At the ML-r²SCAN+rVV10 with HSE06 band edges level, TiN(001) on Ta3N5(011) (pseudobrookite structure) shows an electron barrier of -0.01 eV.

At the ML-r²SCAN+rVV10 level, Rb2AsPPb2S8 (P-1) (remark: without LO-TO splitting) shows a highest zone-center phonon of 541 cm-1.

At the ML-r²SCAN+rVV10 level, the (100) surface of Cs3CeY2S6 (C2/m) shows an ionization potential of 1.60 eV.

At the ML-r²SCAN+rVV10 level, monolayer PtTe2/CoSi2(110) shows a unrelaxed work of separation of 1.15 J/m².